NdScO3 (neodymium scandium oxide) (space group Pnma), (120) slab by ML-r2SCAN → surface energy 1.50 J/m2
Cd2HgS2Se (space group Cmc21), (110) slab by ML-r²SCAN+rVV10 → surface energy 0.41 J/m2
Ni4ZrTh3N8 (space group P2/m), (001) slab by ML-r2SCAN → surface energy 1.29 J/m2
ReNb3AgBi11O28 (space group P1), (110) slab by ML-r2SCAN → surface energy 0.59 J/m2
ThAl2SrO6 (space group I4/mmm), (100) slab by ML-r2SCAN → surface energy 1.61 J/m2
Pd3Ta4S16 (space group C2/m), (001) slab by ML-r²SCAN+rVV10 → surface energy 0.19 J/m2
MgAs (space group Pbca), (001) surface by ML-r2SCAN → surface energy 0.63 J/m2
ZrNb3Te6 (space group Pm), (10-1) surface by ML-r²SCAN+rVV10 → surface energy 0.52 J/m2
Sb (elemental antimony) (space group Fm-3m), (111) slab by ML-r2SCAN → surface energy 0.28 J/m2
Sn2Th (space group Cmmm), (110) slab by ML-PBEsol → surface energy 1.04 J/m2
SePt2 (space group Immm), (110) slab by ML-r2SCAN → surface energy 0.58 J/m2
Mn3Tm2Nd6N11 (space group Immm), (001) slab by ML-r2SCAN → surface energy 1.26 J/m2
LaAs5 (space group P21/m), (10-1) slab by ML-r2SCAN → surface energy 0.51 J/m2
PuAg2K2S4 (space group C2/m), (001) slab by ML-r²SCAN+rVV10 → surface energy 0.43 J/m2
W3TaIn2O12 (space group Pn-3m), (110) slab by ML-r2SCAN → surface energy 0.87 J/m2
CsNaS (space group P4/nmm), (101) slab by ML-r2SCAN → surface energy 0.28 J/m2